Surrogate-model predictions for materials that may not exist

## Y3GeC in #62, (021) surface
ML-DFT-r2SCAN results
surface energy: 1.28 J/m2

## TaMoO4 in #65
ML-r2SCAN+rVV10 results
mean linear thermal expansion at 300 K: 2.8 ppm/K